Task: estimate the ML-r2SCAN meta-GGA result for AgBi₃Cu₁₂ in No. 189.
Answer: bare plasma frequency ω_pl 4.91 eV

Q: What does ML-r2SCAN meta-GGA give for Ta4VCa3 in P4/mmm?
A: The bare plasma frequency ω_pl is 3.02 eV.

Q: What does ML-r2SCAN meta-GGA give for CaCo₃GeNi₂Si₂ in No. 65?
A: The bare plasma frequency ω_pl is 3.26 eV.

Q: What does ML-r2SCAN meta-GGA give for Fe₅HfP₃ in No. 63?
A: The bare plasma frequency ω_pl is 2.00 eV.

Task: estimate the ML-r2SCAN meta-GGA result for MgPt3Ga2 in P6/mmm.
Answer: bare plasma frequency ω_pl 5.88 eV

Q: What does ML-r2SCAN meta-GGA give for Rh4Ag2SnGe in P4/mmm?
A: The bare plasma frequency ω_pl is 4.61 eV.

Task: estimate the ML-r2SCAN meta-GGA result for Al₅Co₆Mn in No. 65.
Answer: bare plasma frequency ω_pl 3.02 eV

Q: What does ML-r2SCAN meta-GGA give for Cr₂GaV₄ in No. 166?
A: The bare plasma frequency ω_pl is 2.55 eV.

Task: estimate the ML-r2SCAN+rVV10 result for La₃Re₂Y in No. 12.
Answer: bare plasma frequency ω_pl 2.12 eV

Q: What does ML-r2SCAN meta-GGA give for Ca4Ni3Ga in Pmm2?
A: The unscreened plasma frequency ω_p from the r²SCAN functional is 3.16 eV.

Q: What does ML-r2SCAN+rVV10 give for BrNi₂Te₄ in No. 166?
A: The bare plasma frequency ω_pl is 3.30 eV.

Q: What does ML-r2SCAN meta-GGA give for Sr20MgZn3In8 in P4/nmm?
A: The bare plasma frequency ω_pl is 1.47 eV.

Task: estimate the ML-r2SCAN meta-GGA result for AuO₅Zn₂ in No. 140.
Answer: bare plasma frequency ω_pl 1.82 eV

Task: estimate the ML-r2SCAN meta-GGA result for Zr2BP in P63/mmc.
Answer: bare plasma frequency ω_pl 3.27 eV

Task: estimate the ML-r2SCAN+rVV10 result for In₄S₃Si in No. 59.
Answer: bare plasma frequency ω_pl 2.94 eV

Q: What does ML-r2SCAN meta-GGA give for Cu₂Ti₃ in No. 139?
A: The bare plasma frequency ω_pl is 3.30 eV.